Estimates for ideal, clean interfaces

Co(0001) on CoSi(110) (FeSi structure); estimated r²SCAN+rVV10 (remark: this method has passed no lab check, and failed one on pairs that react); ideal work of separation: 3.6 J m⁻²
Cd(0001) on LaGaO3(120) (orthorhombic perovskite structure); estimated r²SCAN+rVV10 (remark: this method failed a lab check: a work of adhesion's change between two substrates); ideal work of separation: 0.6 J m⁻²
Ir(111) on a HfN(110) substrate; estimated r²SCAN+rVV10 (remark: this method has passed no lab check, and failed one on pairs that react); ideal work of separation: 4.26 J m⁻²
Fm-3m Ac(111) on Fm-3m ZrO2(110); estimated r²SCAN+rVV10 (remark: this method failed a lab check: work of separation); ideal work of separation: 1.63 J m⁻²
CsBr(110) (Pm$\bar{3}$m) on a ZnIn$_{2}$Te$_{4}$(100) (I$\bar{4}$) substrate; estimated r²SCAN+rVV10; ideal work of separation: 0.18 J m⁻²
6H SiC(0001)A on a ZrS$_{2}$(0001) (P$\bar{3}$m1) substrate; estimated r²SCAN+rVV10; ideal work of separation: 0.91 J m⁻²
Ta$_{4}$N$_{5}$(100) (I4/m) on a TaNi$_{2}$(001) (I4/mmm) substrate; estimated r²SCAN+rVV10; ideal work of separation: 3.38 J m⁻²
Fm-3m Pb(110) on I41/amd Sn(101); estimated r²SCAN+rVV10; ideal work of separation: 0.97 J m⁻²
P4/nmm InBi(001) on Fm-3m ZrC(100); estimated r²SCAN+rVV10; ideal work of separation: 0.79 J m⁻²
Pt$_{2}$Si$_{3}$(10$\bar{1}$0) (P6$_{3}$/mmc) on an In(110) (I4/mmm) substrate; estimated r²SCAN+rVV10; ideal work of separation: 1.41 J m⁻²
CuAu(101) on N-ended TaN(0001) (tungsten carbide structure); estimated r²SCAN+rVV10 (remark: this method has passed no lab check, and failed one on pairs that react); ideal work of separation: 2.07 J m⁻²
ZnGa$_{2}$Se$_{4}$(100) (I$\bar{4}$) on a ZnAl$_{2}$O$_{4}$(100) (Fd$\bar{3}$m) substrate; estimated r²SCAN+rVV10; ideal work of separation: 1.19 J m⁻²
Pd$_{3}$P$_{2}$S$_{8}$(0001) (P$\bar{3}$m1) on a MgAl$_{2}$C$_{2}$(0001) (P$\bar{3}$m1) substrate; estimated r²SCAN+rVV10; ideal work of separation: 0.43 J m⁻²
P63/mmc CrSb(10-10) on Fm-3m Pt(100); estimated r²SCAN+rVV10; ideal work of separation: 3.4 J m⁻²
Pm-3n W(100) on I4/mmm Pa(101); estimated r²SCAN+rVV10; ideal work of separation: 4.97 J m⁻²
Gd$_{2}$BiO$_{2}$(001) (I4/mmm) on a TiO$_{2}$(112) (I4$_{1}$/amd) substrate; estimated r²SCAN+rVV10 (remark: this method failed a lab check: work of separation); ideal work of separation: 2.6 J m⁻²
Fm-3m HfN(100) on I41/amd YSi2(001); estimated r²SCAN+rVV10; ideal work of separation: 2.04 J m⁻²
Re(10$\bar{1}$0) (P6$_{3}$/mmc) on an AuSn$_{4}$(010) (Ccce) substrate; estimated r²SCAN+rVV10; ideal work of separation: 2.67 J m⁻²
C2/m TiO(001) on Fddd Ag2SO4(001); estimated r²SCAN+rVV10 (remark: this method failed a lab check: work of separation); ideal work of separation: 2.12 J m⁻²
MoSi$_{2}$(001) (I4/mmm) on an YB$_{12}$(110) (Fm$\bar{3}$m) substrate; estimated r²SCAN+rVV10; ideal work of separation: 3.05 J m⁻²
Fd-3m LaRu2(110) on P-3m1 Nd2O2Se(01-11); estimated r²SCAN+rVV10 (remark: this method failed a lab check: work of separation); ideal work of separation: 1.56 J m⁻²
Sb$_{2}$S$_{3}$(100) (Pnma) on a Ba$_{2}$ZrS$_{4}$(001) (I4/mmm) substrate; estimated r²SCAN+rVV10; ideal work of separation: 0.36 J m⁻²
CaTiO$_{3}$(001) (Pnma) on a Si(100) (Fd$\bar{3}$m) substrate; estimated r²SCAN+rVV10; ideal work of separation: 1.37 J m⁻²
Ca$_{3}$WO$_{6}$(010) (P2$_{1}$/c) on a Bi$_{2}$SiO$_{5}$(110) (Cmc2$_{1}$) substrate; estimated r²SCAN+rVV10; ideal work of separation: 1.53 J m⁻²